Predictions of a model fitted to DFT for materials that may not exist (not calculations)

ML-DFT (r2SCAN) predicts that Li5NaF6 [P63/m, no. 176] has a m_h of 7.3 m0. ML-r²SCAN+U+rVV10 gives Co2Mn3Rb12Br4F18 [P21/m, no. 11] a m_h of 25.6 m0. ML-r²SCAN+rVV10 predicts that Zn3AgTe14Rh7 [Pnma] has a m_h of 1.04 m0. ML-DFT (r2SCAN) gives AgFe3K2F11 [P1, no. 1] a m_h of 26.2 m0. ML-r²SCAN+U gives SnSr2P3O12 [C2, no. 5] a m_h of 11.5 m0. ML-DFT (r2SCAN) gives LaBiO2I2 [P4mm] a m_h of 1.03 m0. ML-DFT (r2SCAN) predicts that Ba4LiB10O18ClF2 [P21/c, no. 14] has a m_h of 10.1 m0. ML-r²SCAN+rVV10 predicts that Ag5As3P2S10 [C2/c, no. 15] has a m_h of 2.04 m0. ML-r²SCAN+rVV10 predicts that CdC5ONH5Cl2 [C2/c, no. 15] has a m_h of 3.8 m0. ML-DFT (r2SCAN) gives CrPdBa2O6 [P-3m1, no. 164] a m_h of 5.3 m0. ML-DFT (r2SCAN) predicts that AgCr5Ce2S12 [Pmmn, no. 59] has a m_h of 3.6 m0. ML-r²SCAN+U gives TiCrF6 [P3, no. 143] a m_h of 11.8 m0. ML-r²SCAN+rVV10 gives Zn3Ca5Se5O3 [P-1, no. 2] a m_h of 0.93 m0. ML-DFT (r2SCAN) predicts that Rh5Ti4As5 [I-4, no. 82] has a m_h of 1.91 m0. ML-DFT (r2SCAN) gives Na2ZnC2O6 [Pcca, no. 54] a m_h of 3.6 m0. ML-DFT (r2SCAN) gives K6AsPd3ClO11 [F-43m, no. 216] a m_h of 16.2 m0. ML-DFT (r2SCAN) predicts that IrSrF5 [C2/c, no. 15] has a m_h of 4.9 m0. ML-r²SCAN+rVV10 gives PH5C6O3F7 [P1, no. 1] a m_h of 7.8 m0. ML-DFT (r2SCAN) gives HfCdGeO5 [C2/c, no. 15] a m_h of 2.98 m0. ML-DFT (r2SCAN) predicts that Zn3Al4La2Te12 [Pnnm, no. 58] has a m_h of 0.75 m0. ML-r²SCAN+U predicts that Ga2Al2Mg2O9 [Pnma, no. 62] has a m_h of 6.6 m0. ML-DFT (r2SCAN) predicts that Lu3BiO3 [C2/m] has a m_h of 0.262 m0. ML-DFT (r2SCAN) predicts that InCsP2O7 [P21/c, no. 14] has a m_h of 7.7 m0. ML-r²SCAN+rVV10, without spin-orbit coupling, averaged at 300 K, over all directions gives V2Li4NaKO8 [P3m1, no. 156] an average hole effective mass of 4.5 m0. ML-DFT (r2SCAN) predicts that Mo3Dy2O12 [P-421m, no. 113] has a m_h of 19.4 m0. ML-r²SCAN+rVV10 gives RuAsSe [P-1] a m_h of 1.08 m0. ML-r²SCAN+U+rVV10 gives PdFe2I6Cl2 [P-3, no. 147] a m_h of 1.97 m0. ML-r²SCAN+rVV10 gives C9H15FN2Pd3 [P21] a m_h of 5.8 m0. ML-DFT (r2SCAN) gives TaHfAlN4 [P21/c, no. 14] a m_h of 0.72 m0. ML-DFT (r2SCAN) predicts that SnMgCa3Te5 [P3m1, no. 156] has a m_h of 0.61 m0. ML-r²SCAN+rVV10 gives TlCsI4 [P212121, no. 19] a m_h of 1.97 m0. ML-DFT (r2SCAN) predicts that K2CaCr2O8·2H2O [P-1] has a m_h of 10.1 m0.